orthorhombic ErGdO3 (Pnma, No. 62), native O interstitial, in the growth regime where the defect forms most readily | ML-r2SCAN with HSE06 band edges (remark: further charges may be stable) | formation energy with Fermi level in mid gap 0.03 eV
rhombohedral ordered PbZr0.5Ti0.5O3 (R3m, No. 160), Zr-site Al, in the growth regime where the defect forms most readily | ML-r2SCAN with HSE06 band edges (remark: further charges may be stable) | formation energy with Fermi level in mid gap -0.02 eV
tetragonal NaGa2AsSe2 (I-4m2, No. 119), Na-site vacancy, in the growth regime where the defect forms most readily | ML-r2SCAN with HSE06 band edges (remark: further charges may be stable) | formation energy with Fermi level in mid gap 0.47 eV
tetragonal BiSBr (P4/nmm, No. 129), Br-site vacancy, in the growth regime where the defect forms most readily | ML-r2SCAN+rVV10 with HSE06 band edges (remark: further charges may be stable) | formation energy with Fermi level in mid gap -0.07 eV
CuLaSe2 (R-3m), Se vacancy, in the growth that favours it most | ML-r2SCAN with HSE06 band edges (remark: further charges may be stable) | formation energy with Fermi level in mid gap 3.48 eV
monoclinic Rb2Ge4Te2Ir2Pt (P2_1/c, No. 14), Ge-site As, in the growth regime where the defect forms most readily | ML-r2SCAN with HSE06 band edges (remark: further charges may be stable) | formation energy with Fermi level in mid gap 0.61 eV
cubic CdSe (F-43m, No. 216), Cd-site Li, in the growth regime where the defect forms most readily | ML-r2SCAN+rVV10 with HSE06 band edges (remark: further charges may be stable) | formation energy with Fermi level in mid gap 0.37 eV
orthorhombic Ba2VN3 (Cmce, No. 64), Ba-site La, in the growth regime where the defect forms most readily | ML-r2SCAN with HSE06 band edges (remark: further charges may be stable) | formation energy with Fermi level in mid gap -0.95 eV
orthorhombic NdSI (Pca2_1, No. 29), S-site F | an ML model of the study of a defect (r2SCAN+rVV10, against HSE06's band edges) (remark: further charges may be stable) | defect's formation energy in mid-gap, under the growth that favours it -0.08 eV
Ca8Mg21Hg3O32 (Cc), N on O's site, in the growth that favours it most | ML-r2SCAN with HSE06 band edges (remark: further charges may be stable) | formation energy with Fermi level in mid gap 5.07 eV
orthorhombic Y2TiO5 (Pnma, No. 62), H interstitial | an ML model of the study of a defect (r2SCAN, against HSE06's band edges) (remark: further charges may be stable) | defect's formation energy in mid-gap, under the growth that favours it 0.64 eV
Ag2MgSiSe4 (I-42m), Mg on Ag's site, in the growth that favours it most | ML-r2SCAN with HSE06 band edges (remark: further charges may be stable) | formation energy with Fermi level in mid gap 0.56 eV
monoclinic CdZn2Se3 (Cc, No. 9), Se-site Ge | an ML model of the study of a defect (r2SCAN+rVV10, against HSE06's band edges, with one trapped carrier's self-interaction removed) (remark: further charges may be stable) | defect's formation energy in mid-gap, under the growth that favours it 2.25 eV
monoclinic Bi6ZnO7(PO4)2 (C2, No. 5), Zn-site Al, in the growth regime where the defect forms most readily | ML-r2SCAN with HSE06 band edges (remark: further charges may be stable) | formation energy with Fermi level in mid gap -0.50 eV
pyrite-type RuTe2, Te-site Sb, in the growth regime where the defect forms most readily | ML-r2SCAN with HSE06 band edges (remark: further charges may be stable) | formation energy with Fermi level in mid gap 1.06 eV
rhombohedral ordered AlAs0.5P0.5 (R3m, No. 160), P-site C, in the growth regime where the defect forms most readily | ML-r2SCAN with HSE06 band edges (remark: further charges may be stable) | formation energy with Fermi level in mid gap 1.07 eV
rhombohedral MgTiO3 (R3c, No. 161), Ti-site vacancy, in the growth regime where the defect forms most readily | ML-r2SCAN with HSE06 band edges (remark: further charges may be stable) | formation energy with Fermi level in mid gap 4.63 eV
orthorhombic CaTe (Cmcm, No. 63), Ge interstitial | an ML model of the study of a defect (r2SCAN+rVV10, against HSE06's band edges) (remark: further charges may be stable) | defect's formation energy in mid-gap, under the growth that favours it 2.30 eV
YGaO3 (Pnma), interstitial F | an ML model of the study of a defect (r2SCAN, against HSE06's band edges) (remark: further charges may be stable) | defect's formation energy in mid-gap, under the growth that favours it 3.69 eV
monoclinic YBS3O12 (C2/c, No. 15), Y-site Pr, in the growth regime where the defect forms most readily | ML-r2SCAN with HSE06 band edges (remark: further charges may be stable) | formation energy with Fermi level in mid gap 0.24 eV
trigonal ordered GaGeSe0.5S0.5 (P3m1, No. 156), Ge-site vacancy, in the growth regime where the defect forms most readily | ML-r2SCAN+rVV10 with HSE06 band edges (remark: further charges may be stable) | formation energy with Fermi level in mid gap 1.34 eV
YNb3N6 (P21/m), interstitial N | an ML model of the study of a defect (r2SCAN, against HSE06's band edges) (remark: further charges may be stable) | defect's formation energy in mid-gap, under the growth that favours it 2.68 eV
MgCd3Te4 (P-43m), P on Te's site | an ML model of the study of a defect (r2SCAN+rVV10, against HSE06's band edges, with one trapped carrier's self-interaction removed) (remark: further charges may be stable) | defect's formation energy in mid-gap, under the growth that favours it 0.60 eV
monoclinic Tl2HfSe3 (P2_1/m, No. 11), Se-site N, in the growth regime where the defect forms most readily | ML-r2SCAN+rVV10 with HSE06 band edges (remark: further charges may be stable) | formation energy with Fermi level in mid gap 0.63 eV